Formula	Symmetry	Case	Theory	Formation energy E_f [eV]
tetragonal Ag3Ga2BSe6	I-4, tetragonal	neutral vacant Se site, Se-rich	ML-r2SCAN	2.1